# Neural-network predictions for possibly hypothetical materials

With ML-r2SCAN with HSE06's shift, we obtain for amorphous tantalum-selenium-sulfur (36 at.% Ta, 15 at.% Se and 49 at.% S) (remark: a learned potential made the glass; this method failed a lab check) an estimated Tauc gap energy ET of 2.3 eV.
Calculations on Ba4LaRe2BiO12 [P-4m2] with ML-r2SCAN meta-GGA yield an estimated band-gap energy of 0.0 eV.
Calculations on the (010) surface of SrB2S4 [Cccm] (from the bulk band edges) with ML-r2SCAN+rVV10 yield a valence band maximum below the vacuum level of 4.3 eV.
Calculations on C12H18FeO6Sn [P-1] with ML-r2SCAN+rVV10 (remark: without LO-TO splitting) yield a highest Γ-point phonon frequency of 3271 cm-1.